Predictions of a model fitted to DFT.

ML-r²SCAN gives NiHfCa amorphous alloy (atomic ratio Ni:Hf:Ca = 76:18:6) (remark: a learned potential made the glass) a ρ of 9.9 g/cm3.

ML-r2SCAN+rVV10 gives a-Si–Hf–Al–O (17.7 at.% Si, 11.6 at.% Hf, 4.8 at.% Al and 65.9 at.% O) (remark: a learned potential made the glass) a ρ of 4.6 g/cm3.

ML-r2SCAN+rVV10 predicts that a-Si–Ge–B–O (19.2 at.% Si, 12.1 at.% Ge, 2.4 at.% B and 66.3 at.% O) (remark: a learned potential made the glass) has a ρ of 2.7 g/cm3.

ML-r2SCAN+rVV10 gives amorphous Sn76S24 oxide (remark: a learned potential made the glass) a ρ of 5.5 g/cm3.

ML-r2SCAN+rVV10 gives a-P–Si–Ca–O (20.7 at.% P, 6.3 at.% Si, 4.4 at.% Ca and 68.7 at.% O) (remark: a learned potential made the glass) a ρ of 2.5 g/cm3.

ML-r2SCAN+rVV10 predicts that a-Si–Hf–O–N (28.8 at.% Si, 9.6 at.% Hf, 30.8 at.% O and 30.8 at.% N) (remark: a learned potential made the glass) has a ρ of 4.6 g/cm3.

ML-r2SCAN+rVV10 predicts that a-Si–Ga–B–O–N (19.1 at.% Si, 9.6 at.% Ga, 9.6 at.% B, 51.2 at.% O and 10.5 at.% N) (remark: a learned potential made the glass) has a ρ of 2.8 g/cm3.

ML-r2SCAN+rVV10 predicts that amorphous Si77Al23 oxynitride with 48% N (remark: a learned potential made the glass) has a ρ of 2.8 g/cm3.

ML-r2SCAN+rVV10 gives amorphous S57Ni18Ge16Bi9 oxide (remark: a learned potential made the glass) a ρ of 3.8 g/cm3.

ML-r2SCAN+rVV10 predicts that amorphous Si58Al15B14Sr13 oxynitride with 56% N (remark: a learned potential made the glass) has a ρ of 3.0 g/cm3.

ML-r2SCAN+rVV10 predicts that a-Zn–Mg–Si–O (32.9 at.% Zn, 8 at.% Mg, 6.1 at.% Si and 53.1 at.% O) (remark: a learned potential made the glass) has a ρ of 4.6 g/cm3.

ML-r2SCAN+rVV10 predicts that a-SbTeSeS (atomic ratio Sb:Te:Se:S = 28:40:19:13) (remark: a learned potential made the glass) has a ρ of 5.3 g/cm3.

ML-r2SCAN+rVV10 predicts that a-Mg–Si–O (33.9 at.% Mg, 10.7 at.% Si and 55.4 at.% O) (remark: a learned potential made the glass) has a ρ of 2.9 g/cm3.

ML-r2SCAN+rVV10 gives a-Si–Hf–O–N (31.7 at.% Si, 6.5 at.% Hf, 32.8 at.% O and 29.1 at.% N) (remark: a learned potential made the glass) a ρ of 3.9 g/cm3.

ML-r2SCAN+rVV10 predicts that a-Si–B–Al–O (20.1 at.% Si, 12.2 at.% B, 3.6 at.% Al and 64 at.% O) (remark: a learned potential made the glass) has a ρ of 2.1 g/cm3.

ML-r2SCAN+rVV10 gives a-Ge–Al–B–P–O (21.7 at.% Ge, 7 at.% Al, 4.5 at.% B, 1.7 at.% P and 65 at.% O) (remark: a learned potential made the glass) a ρ of 3.3 g/cm3.